{"formula": "Sc(ClO4)2(OIn)·In2O", "sg": "#14", "xc": "ML-r2SCAN+rVV10", "E_f [eV per atom]": -1.48}
{"formula": "TlMn4S8", "sg": "P-3m1", "xc": "ML-r2SCAN", "E_f [eV per atom]": -0.75}